Estimated by a model fitted to DFT

TiAlN2 (001) (P4/mmm) [rock salt (100)] deposited on Y3Ge5 (001) (Fdd2) / ML-estimated r2SCAN+rVV10 / work of separation 2.4 J/m²
interface between iridium (001) and Sc-terminated scandium diboride (0001) / ML-estimated r2SCAN+rVV10 (remark: this method has passed no lab check, and failed one on pairs that react) / work of separation 5.99 J/m²
zirconium carbide (100) (Fm-3m) deposited on VIr3 (100) (Pm-3m) / ML-estimated r2SCAN+rVV10 / work of separation 3.94 J/m²
PrHg (110) (Pm-3m) deposited on HfMo2 (111) (Fd-3m) / ML-estimated r2SCAN+rVV10 / work of separation 3.11 J/m²